To the reader: each result here is what a machine-learned model estimates the named functional would give, not a calculation or measurement. Some random noise has been added.

For reference, the ML-r2SCAN+rVV10 work of adhesion (energy per area to part the interface into relaxed surfaces, leaving the impurity where the energy is lower) for the Ru(0001)/delafossite-type PdCoO2(01-12) interface with C at a dose of 1.3e15 cm^-2 (remark: this method has passed no lab check, and failed one on pairs that react) is 2.1 J/m2.
Applied to the Fe(110)/BaO-ended cubic perovskite-type BaTiO3(001) interface after the addition of H impurities at 3.2e14 cm⁻² (remark: this method failed a lab check: a work of adhesion's change between two substrates), ML-r2SCAN+rVV10 gives the work of adhesion (energy per area to part the interface into relaxed surfaces, leaving the impurity where the energy is lower) as about 1.0 J/m².
[ML-r2SCAN] The relaxed work of separation (cost per unit area of detaching the film, with the impurity on the more favourable face) for the TiN(001)/TiSi-ended Mn5Si3-type Ti5Si3(0001) interface after the addition of Cl at an areal density of 9.1 nm^-2 (remark: not checked against measurements) is 0.7 J/m².
When W(110) bonded to CaZrO3(001) (orthorhombic perovskite structure) with Cl at a coverage of 1/2 ML in between (remark: not checked against measurements) is treated with ML-r2SCAN, the relaxed film-substrate work of separation is 0.1 J/m2.
As for Cu3Au(111) deposited over S at a coverage of 0.42 ML on VB(101) (CrB structure) (remark: this method has passed no lab check, and failed one on pairs that react), the interfacial work of separation with ML-r2SCAN+rVV10 comes out at 0.87 J/m².
In this work, the work of separation after relaxation for the Ni(001)/X2 oxyorthosilicate-type Y2SiO5(-111) interface after the addition of 6.6e14 atoms/cm² of S (remark: not checked against measurements) at the ML-r2SCAN level is about 0.1 J/m2.
The table lists the ML-r2SCAN relaxed separation work for AgMg(110) in contact with Si-ended 312 MAX-type Ti3SiC2(0001) across an interface containing B at 1/2 monolayer coverage (remark: not checked against measurements) as 1.34 J/m².
The ML-r2SCAN+rVV10 prediction for the work of separation of Pd(111) in contact with rutile-type SnO2(110) across an interface containing F at a coverage of 0.40 ML (remark: this method failed a lab check: a work of adhesion's change between two substrates) is 1.7 J/m2.
As for the Be(0001)/Ti-ended aluminium diboride-type TiB2(0001) boundary decorated with S at 0.07 monolayer coverage (remark: not checked against measurements), the relaxed separation energy per unit area with ML-r2SCAN comes out at about 2.8 J/m2.
The ML-r2SCAN data give the relaxed work of separation (cost per unit area of detaching the film, with the impurity on the more favourable face) for Ni(111) on SnO2(100) (rutile structure) with F at 0.42 monolayer coverage where the two meet (remark: not checked against measurements) as about 1.3 J/m².
For the relaxed film-substrate work of separation for scheelite-type CaMoO4(001) covered first with S at a dose of 1.1e15 cm^-2 and then with Au(001) (remark: this method failed a lab check: a work of adhesion's change between two substrates), the ML-r2SCAN+rVV10 value is about 0.5 J/m2.
Within the ML-r2SCAN+rVV10 approximation, the work of separation (relaxed separated slabs minus the joined interface, per unit area, with the impurity on its preferred side) for an overlayer of Sn(100) on rock salt-type NbC(001) with F at a coverage of 0.42 ML at the buried interface (remark: this method has passed no lab check, and failed one on pairs that react) takes the value about 0.6 J/m².
The work of separation (relaxed separated slabs minus the joined interface, per unit area, with the impurity on its preferred side) obtained with ML-r2SCAN+rVV10 for W(110)/Pd2Si(10-11) (Fe2P structure) with an amount of B equivalent to 0.33 ML between film and substrate (remark: this method has passed no lab check, and failed one on pairs that react) is 3.47 J/m2.
Based on ML-r2SCAN, the relaxed work of separation (cost per unit area of detaching the film, with the impurity on the more favourable face) for ThO2(110) (fluorite structure) covered first with 6.3 atoms/nm² of Mg and then with Ga(010) (remark: not checked against measurements) is estimated at 1.13 J/m².
